Predictions of a model fitted to DFT for possibly hypothetical materials:

ML-r²SCAN+rVV10 gives AgNiAlCl6 [R3, no. 146] a Debye temperature of the mean phonon frequency of 358 K.
ML-DFT (r2SCAN) gives Zr3WB7 [Cmcm, no. 63] a hydrostatic bulk modulus of 250 GPa.
ML-DFT (r2SCAN) gives V12AlGa3 [Cmce, no. 64] a cohesive energy of 4.45 eV/atom.
ML-r²SCAN+rVV10 gives BaY2Bi2O [P4/mmm, no. 123] a permittivity at 633 nm (ε1) of 10.2.
ML-DFT (r2SCAN) gives Gd2W4O11 [C2/c, no. 15] a bulk over shear modulus of 2.31.
ML-DFT (r2SCAN) gives ScZr2F11 [Ibam, no. 72] an isochoric specific heat at 298 K of 0.669 J/(g K).
ML-r²SCAN+rVV10 predicts that a film of Ba3V2O8(0001) on InGaAs2(100) [zincblende (110)] has an interface dipole of -1.08 eV.
ML-DFT (r2SCAN) gives W2Nb [I4/mmm, no. 139] a reflectance (633 nm) of 57.9 %.
ML-DFT (r2SCAN) gives Ca2SnO4 [P-1, no. 2] a universal anisotropy index of 0.51.
ML-DFT (r2SCAN) predicts that ZrFe2Hf4 [P21/m, no. 11] has a states at the Fermi level of 0.80 per eV per atom.
ML-r²SCAN+U predicts that LiNi2O2F [P-3m1] has a lead of parallel spins over the best other order of -61 meV per magnetic atom.
ML-DFT (r2SCAN) predicts that Ti28Ni7AgSb15 [C2/m, no. 12] has a unscreened plasma energy of free electrons of 1.71 eV.